Estimates from a network trained on simulations (not simulated directly)

Within ML-r2SCAN, Sb and Ta on each other's sites in Ta2SbO7 in Cc (charge: 0) is found to have an energy to exchange two nearby atoms of 0.76 eV.

a film of LaScO₃(001) on Sb₂S₃(100) was studied in ML-r2SCAN+rVV10 with HSE06 band edges, where its valence offset (film less substrate) equals -1.59 eV.

CuAu(101) on PbWO4(001) (scheelite structure) was studied in ML-r2SCAN+rVV10 (remark: this method failed a lab check), where its work of separation equals 0.59 J/m².

MgS/Al₀.₄₃₇₅Ga₀.₅₆₂₅As₀.₇₅P₀.₂₅ on a (001) GaAs substrate was studied in ML-HSE06 + spin-orbit coupling (remark: this method failed a lab check), where its hole barrier from the first layer into the second equals -2.27 eV.

GdSbO₄ in P2₁/c (T/K = 300) was studied in ML-r2SCAN, where its isotopically pure lattice thermal conductivity equals 4.5 W/(m K).

Within ML-r2SCAN+U, LiSrGd3MnO8 in Amm2 is found to have a hole mass of 3.13 m_e.

amorphous Si–Y–Al–Ti–O–N (25.3 at.% Si, 5.4 at.% Y, 4 at.% Al, 1.4 at.% Ti, 56.2 at.% O and 7.7 at.% N) was studied in ML-r2SCAN (remark: a learned potential made the glass), where its formation energy equals -2.82 eV/atom.

amorphous GaAs (atomic ratio Ga:As = 89:11) was studied in ML-r2SCAN+D3 (remark: a learned potential made the glass), where its formation energy equals -0.55 eV/atom.

Within an ML model of the study of a defect (r2SCAN, against HSE06's band edges), interstitial F in Ag3Ge5P6 in I-43m (remark: further charges may be stable) is found to have a defect's formation energy in mid-gap, under the growth that favours it of 1.11 eV.

YbCuAs₂ in P4/nmm was studied in ML-OFR2, where its formation energy equals -0.78 eV per atom.

In₀.₃₇₅Ga₀.₆₂₅As₀.₀₆₂₅Sb₀.₉₃₇₅/InₓGa₁₋ₓSb (x = 0.0625) on a (001) GaAs substrate was studied in ML-HSE06 + spin-orbit coupling (remark: this method failed a lab check), where its hole barrier from the first layer into the second equals 0.07 eV.

MgB₂(10-11) on Ba₃P₄(010) was studied in ML-r2SCAN+rVV10 with HSE06 band edges (remark: this method failed a lab check), where its electron barrier equals 0.32 eV.

Within ML-r2SCAN+rVV10 with HSE06 band edges, a film of CaSc₂O₄(100) on Si(100) is found to have a valence offset (film less substrate) of -2.95 eV.

Within ML-r2SCAN, OsB2 on 4H-SiC(000-1) is found to have an interface energy of 1.88 J/m².

EuHgPb in P63mc was studied in ML-r2SCAN, where its bulk modulus equals 41.9 GPa.

Within ML-r2SCAN, the (101) face of Sr₂ZnAlO₃(PO₄) in P2₁ is found to have an ionization energy of 5.44 eV.